# Properties predicted by machine learning for real and hypothetical materials

ML-r²SCAN run on BaEu₂Dy₄Lu₂O₁₂ in Fd-3m finished: hole–LO-phonon Fröhlich coupling αh = 10.0
ML-r²SCAN+rVV10 and r²SCAN run on rubidium lithium sulfide (Rb₄Li₂S₃) in P2₁/m finished: hole–LO-phonon Fröhlich coupling αh = 6.7
ML-r²SCAN run on Ba12Li12Np2Ag3Pd3O30 in Cmcm finished: hole–LO-phonon Fröhlich coupling αh = 7.0
ML-r²SCAN+rVV10 and r²SCAN run on magnesium cadmium selenide (MgCd₄Se₅) in R3m finished: hole–LO-phonon Fröhlich coupling αh = 1.18
ML-r²SCAN run on Cs₂In₃Ge₃BiO₁₃ in R3 finished: hole–LO-phonon Fröhlich coupling αh = 8.8
ML-r²SCAN run on barium neodymium mercury selenide (BaNd₂HgSe₅) in I4/mcm finished: hole–LO-phonon Fröhlich coupling αh = 1.75
ML-r²SCAN run on C10H12BrNO3S in P21 finished: hole–LO-phonon Fröhlich coupling αh = 6.2
ML-r²SCAN+rVV10 and r²SCAN run on Mo3WSe4O4 in P3m1 finished: hole–LO-phonon Fröhlich coupling αh = 0.085
ML-r²SCAN run on GdBiO3 in R-3 finished: hole–LO-phonon Fröhlich coupling αh = 3.7
ML-r²SCAN run on gallium niobate in C2/m finished: hole–LO-phonon Fröhlich coupling αh = 5.0
ML-r²SCAN run on TaSbO₄ in Pbcn finished: hole–LO-phonon Fröhlich coupling αh = 3.7
ML-r²SCAN run on AlSnAsO₄ in P1 finished: hole–LO-phonon Fröhlich coupling αh = 3.05
ML-r²SCAN+rVV10 and r²SCAN run on ZrP2Se6 in P42/m finished: hole–LO-phonon Fröhlich coupling αh = 0.87
ML-r²SCAN+rVV10 and r²SCAN run on lead zinc sulfide (PbZn₃S₄) in I-42m finished: hole–LO-phonon Fröhlich coupling αh = 1.57
ML-r²SCAN+rVV10 and r²SCAN run on Zn₄TeSe₃ in R3m finished: hole–LO-phonon Fröhlich coupling αh = 0.75
ML-r²SCAN run on silver scandium oxide (AgScO₂) in R-3m finished: hole–LO-phonon Fröhlich coupling αh = 1.72